Estimates, from a fitted model

Table. ML-estimated heat conductivity [W/(m K)].
manganese tellurite, 1.7
Yb2Er2Lu2Ge6S21, 1.4
aluminum indium antimonide AlInSb2, 7.0
Fe2Ge2O7, 8
Rb2Hg3S4, 0.54
cobalt tin oxide CoSn2O5, 7.7
barium dysprosium arsenide BaDy9As5, 2.5
Zn0.97Mg0.03Se, 9
Mg2In5ClO9, 6.1
Al-V-Ag compound AlVAg2, 20
lanthanum erbium phosphide La6Er6P17, 1.6
AlIn2P3, 11
strontium calcium chloride SrCaCl4, 1.5
Rb3Pm4Bi3W6O30, 1.4
Si3N3.6358Ga0.0742O0.22, 29
dysprosium tantalum niobium oxide Dy3Ta0.1Nb0.9O7, 1.0
niobium palladium oxide Nb2PdO6, 5.0
P4Pt5, 18
tantalum sulfide Ta5S8, 4.4
Ba8MgTi2GeP10, 1.1
TlPS2, 1.1
CrS3, 5.2
Ge0.82Mg0.18, 12
Al3Ag2B3WO13, 2.1